K3CaHAs2O8 (C2/m), (203) surface by ML-r2SCAN meta-GGA → surface energy 0.54 J/m^2
Ra6Pt2Se (C2/m), (001) surface by ML-r2SCAN meta-GGA → surface energy 0.23 J/m^2
Si₆Co₇Cu₁₆ (001) surface (I4/mmm, tetragonal) by ML-r2SCAN meta-GGA → surface energy 1.63 J/m^2
PdPtCuGe (110) surface (F4̄3m, cubic) by ML-r2SCAN meta-GGA → surface energy 1.04 J/m^2
Mg₂ZrO₄ (101̄) surface (P2/c, monoclinic) by ML-r2SCAN meta-GGA → surface energy 1.21 J/m^2
Y2GeSe (I41/amd), (100) surface by ML-r2SCAN meta-GGA → surface energy 0.74 J/m^2
MgV₂W₂O₁₀ (021) surface (P2₁, monoclinic) by ML-r2SCAN meta-GGA → surface energy 0.99 J/m^2
HgSn₆ (001) surface (Cmcm, orthorhombic) by ML-r2SCAN+rVV10 → surface energy 0.56 J/m^2
SrEr₂Te₄ (001) surface (Pnma, orthorhombic) by ML-r2SCAN+rVV10 → surface energy 0.62 J/m^2
GeMoO₅ (110) surface (C2/m, monoclinic) by ML-r2SCAN+rVV10 → surface energy 0.61 J/m^2
PdPt₅Bi (100) surface (P4/mmm, tetragonal) by ML-r2SCAN meta-GGA → surface energy 1.36 J/m^2
HfZnGa (I4mm), (112) surface by ML-r2SCAN meta-GGA → surface energy 1.53 J/m^2
CaAl₄O₇ (100) surface (Pnma, orthorhombic) by ML-r2SCAN meta-GGA → surface energy 1.12 J/m^2
ZrGa₂ (118) surface (I4₁/amd, tetragonal) by ML-r2SCAN meta-GGA → surface energy 1.40 J/m^2
NaCaAg8Se2 (Pmmm), (101) surface by ML-DFT (PBEsol) → surface energy 0.66 J/m^2
Sr(O₂)₂ (110) surface (C2/c, monoclinic) by ML-r2SCAN+rVV10 → surface energy 0.43 J/m^2